compound & space group & system & theory & remark & result \\
\hline
PdIn4Ga2 & P4/nbm & - & ML-DFT (r2SCAN) & - & ħω_p 5.98 eV \\
Sr$_{3}$ZnBi & R3m & - & ML-DFT (r2SCAN) & - & bulk modulus 22.8 GPa \\
SrNd$_{2}$Se$_{4}$ (213) & I$\bar{4}$2d & - & ML-r2SCAN+rVV10 & - & surface energy γ 0.85 J/m² \\
Hf2Zn2PbF14 & P3 & - & ML-DFT (r2SCAN) & - & effective mass of holes 5.1 mₑ \\
Ca$_{0.5}$Sr$_{0.5}$HfO$_{3}$/KSb$_{0.5}$Ta$_{0.5}$O$_{3}$ interface, strained to Sr$_{0.5}$Ca$_{0.5}$Zr$_{0.25}$Ti$_{0.75}$O$_{3}$ (001) & - & - & an ML model of a dielectric-dependent hybrid + spin-orbit coupling & this method failed a lab check & hole barrier from Sr$_{0.5}$Ca$_{0.5}$HfO$_{3}$ into KTa$_{0.5}$Sb$_{0.5}$O$_{3}$ 0.34 eV \\
non-crystalline Mg–Si–Ti–O–N (25.7 at.% Mg, 15 at.% Si, 2.1 at.% Ti, 51.4 at.% O and 5.7 at.% N) & - & - & ML-DFT (r2SCAN) & a learned potential made the glass & ΔE$_{form}$ -2.74 eV/atom \\
Cd$_{2}$Hg$_{2}$As$_{5}$P$_{5}$ & P$\bar{1}$ & - & ML-DFT (r2SCAN) & - & effective mass of holes 0.50 mₑ \\
BaPtF$_{6}$ (0001) & R$\bar{3}$ & - & ML-DFT (r2SCAN) & - & surface energy γ 0.35 J/m² \\
scheelite-type CaZnF$_{4}$ (112)/tetragonal NbO$_{2}$ (100) & - & - & ML-r2SCAN+rVV10 with HSE06 band edges & - & hole barrier from CaZnF$_{4}$ into NbO$_{2}$ -5.22 eV \\
amorphous Si$_{0.9}$Zn$_{0.1}$O$_{1.9}$/GaN gate stack & - & - & ML-r2SCAN with hybrid band edges & a learned potential made the glass; this method failed a lab check & electron barrier height 3.44 eV \\
Ba (110) coating on matlockite-structured LaOCl (001) & - & - & ML-r2SCAN+rVV10 with HSE06 band edges & - & Schottky barrier height for electrons 0.40 eV \\
non-crystalline GeAsSbS (atomic ratio Ge:As:Sb:S = 2:37:11:50) & - & - & an ML model of a learned potential & - & mass density ρ$_{m}$ 3.47 g/cc \\
KGdGeS$_{4}$ (001) & P2$_{1}$ & from the bulk band edges & ML-hybrid DFT (HSE06) & - & IP 4.78 eV \\
Pb (111) coating on fluorite-structured CaF$_{2}$ (110) & - & - & ML-r2SCAN+rVV10 & this method failed a lab check & ideal work of separation 0.33 J/m² \\
non-crystalline Ta$_{22.8}$Mg$_{4}$Si$_{4}$O$_{69.1}$ & - & - & an ML model of a learned potential & - & mass density ρ$_{m}$ 5.91 g/cc \\
a-ZrTaFe (atomic ratio Zr:Ta:Fe = 77:17:6) & - & - & ML-DFT (r2SCAN) & a learned potential made the glass & per-atom formation energy 0.15 eV/atom \\
CdAlSbS & Fmmm & - & ML-hybrid DFT (HSE06) & - & predicted energy gap 0.79 eV \\
Zn$_{2}$SnO$_{4}$ & Imma & N incorporated on the O sublattice & ML-r2SCAN with HSE06 band edges & further charges may be stable & acceptor ionization energy (0/−) 1.53 eV \\
amorphous Zr66La22Sc12 oxide & - & - & ML-r2SCAN with HSE06's shift & a learned potential made the glass; this method failed a lab check & predicted optical band gap E$_{g}$ from the Tauc plot 5.21 eV \\
non-crystalline Ta$_{16.2}$Ga$_{9}$Nb$_{5.9}$O$_{68.8}$ & - & - & ML-DFT (r2SCAN) & a learned potential made the glass & low-frequency dielectric constant 15.8 \\
BaGaSnH & P3m1 & Si on Ga's site & ML-r2SCAN with HSE06 band edges & further charges may be stable & donor level (+/0) above E$_{v}$ 0.81 eV \\
non-crystalline BaBP (atomic ratio Ba:B:P = 54:37:9) & - & - & ML-DFT (r2SCAN) & a learned potential made the glass; the modulus is about 15% above a fully relaxed glass's & modulus of elasticity 21.7 GPa \\
interface between ScRe$_{2}$ and GaN (000$\bar{1}$) & - & - & ML-r2SCAN with HSE06 band edges & this method failed a lab check & Schottky barrier height for electrons 0.09 eV \\
non-crystalline GeSbSe (atomic ratio Ge:Sb:Se = 19:19:62) & - & - & ML-r2SCAN with HSE06's shift & a learned potential made the glass; this method failed a lab check & predicted optical band gap E$_{g}$ from the Tauc plot 1.56 eV \\